Predictions of a model fitted to DFT for materials that may not exist (not calculations):

YCoCu (Imma), (121) surface by ML-RPBE => N adsorption energy (RPBE) -1.33 eV
Gd₂CI₂ (P3̄m1, #164) by ML-HSE06 => high-frequency relative permittivity 7.99
6H-SiC(0001̄) covered by YIr₂ by ML-r2SCAN => interfacial energy 1.23 J m⁻²
NaSbO₃/K₀.₅Ag₀.₅Ta₀.₂₅Nb₀.₇₅O₃ grown on BiAl₀.₂₅Sc₀.₇₅O₃(001) by an ML model of a dielectric-dependent hybrid+SOC (remark: this method failed a lab check) => VBO (first layer − the second layer) -1.03 eV